Surrogate-model predictions

Compound & Theory & Work of separation (WoS) [J/m^2] \\
\hline
PtSb(10-11) on top of gallium(100) & ML-estimated r²SCAN+rVV10 & 2 \\
titanium disilicide (010) (Fddd) on top of copper germanium telluride (010) & ML-estimated r²SCAN+rVV10 & 1.5 \\
iron(110) on top of CoGa(110) & ML-estimated r²SCAN+rVV10 & 4.7 \\
molybdenum diphosphide (010) on top of tetragonal molybdenum dioxide (001) & ML-estimated r²SCAN+rVV10 & 1.5 \\